These calculated values have been blurred a little, so none is exact

[approximate HSE06] bixbyite In2O3, V_In-H_i pair (remark: the host may rearrange around v_In–H_i(+1)): E(+1/-2) − E_VBM = 1.9 eV
[approximate HSE06] hexagonal GaN, single Ga vacancy with substitutional Be on the Ga site as its nearest neighbour (remark: Be_Ga–v_Ga can rearrange into a lower defect): -1/-2 charge-state transition energy above the VBM = 1.5 eV
[approximate HSE06] Si2N2O (Cmc21), F_O substitutional defect immediately neighbouring the P_Si substitutional defect (remark: some electrons of F_O–P_Si(-4) may be the host's own; F_O–P_Si(-4) may not be converged; some electrons of P_Si(-3) may be the host's own): binding energy of the complex formed via F_O(-1) + P_Si(-3) → F_O–P_Si(-4) = 1.36 eV
[approximate HSE06] Hf0.5Zr0.5O2 in hafnia's polar orthorhombic form, with Hf and Zr in alternate (001) planes, substitutional Si on the Hf site with the Al-on-Zr substitution as its nearest neighbour: ε(0/-1) − E_V = 1.09 eV
[approximate HSE06] m-ZrO2, complex of a Ge_Zr substitution and substitutional titanium on the zirconium sublattice: fixed-charge binding energy (q = +1) = 0.09 eV
[approximate HSE06] c-Si, Ge_Si-Si_i pair: binding energy (positive if they attract) (Ge_Si(0) + Si_i(-1) → Ge_Si–Si_i(-1)) = -0.04 eV
[approximate HSE06] β-Si3N4, one Hf atom in place of a host Si atom immediately neighbouring a vacancy on the N sublattice: E(+1/0) − E_VBM = 2.17 eV
[approximate HSE06] monoclinic HfO2, nearest-neighbor pair of N substituting for O and La substituting for Hf (remark: La_Hf–N_O(+5) may not be converged; N_O(+5) may not be converged): fixed-charge binding energy for La_Hf(0) + N_O(+5) → La_Hf–N_O(+5) = 1.34 eV
[approximate HSE06] rutile GeO2 (P42/mnm), F atom occupying an O site next to substitutional Sb on the Ge sublattice: transition level below conduction band (+2/0) = 0.25 eV
[approximate HSE06] α-quartz SiO2, O_i-O_i pair: transition level above valence band (-1/-2) = 5.4 eV
[approximate r2SCAN] SiC (F-43m), +1 state of W on interstitial sites, 3C, unpaired electrons: 1: rate-limiting migration barrier (in all three dimensions) = 2.01 eV
[approximate HSE06] corundum (Al2O3), missing oxygen atom: location of ε(+1/0) above the valence band edge = 3.98 eV
[approximate HSE06] crystalline InGaZnO4, with Ga and Zn ordered in rows, nearest-neighbor pair of a zinc vacancy and nitrogen replacing an oxygen atom (remark: the host may rearrange around N_O–v_Zn(+5); N_O–v_Zn(+5) may not be converged; N_O–v_Zn(+3) can rearrange into a lower defect; the host may rearrange around N_O–v_Zn(+3); N_O–v_Zn can rearrange into a lower defect): energy of the +5/+3 transition above the valence band top = 0.36 eV
[approximate r2SCAN] BN, P_N + V_N complex in charge state +1, zinc-blende: migration energy (in all three dimensions) = 7.22 eV
[approximate HSE06] 2H-AlN, substitutional Zr on the Al site in the first coordination shell of substitutional Ca on the Al site: ε(+2/+1) above the valence band maximum = 0.41 eV
[approximate HSE06] zinc-blende GaAs (F-43m), Si on Ga's site next to a vacancy of Ga: 0/-1 ionization level above the VBM = 0.28 eV